Values estimated by a neural network for real and hypothetical materials (not calculations):

Formula & Method & Remark & Work of separation [J/m2] \\
\hline
Cu$_{2}$SnTe$_{3}$(010) (Imm2) grown on GdAlO$_{3}$(001) (Pnma) & ML-r²SCAN+rVV10 & this method failed a lab check & 0.6 \\